Estimated by a model fitted to DFT

| compound | system | method | binding energy of the pair in charge state 0 [eV] |
|---|---|---|---|
| Hf0.5Zr0.5O2 in hafnia's polar orthorhombic form, with Hf and Zr in alternate (001) planes | nearest-neighbor pair of rhenium substituting for hafnium and fluorine substituting for oxygen | surrogate HSE06 | 0.21 |